Fe4Si2B6Pt21 (P-6m2), (20-21) surface by ML-r2SCAN → surface energy 1.67 J/m²
LiGa2AgCl8 (P21, monoclinic) by ML-HSE06 → predicted band gap 4.85 eV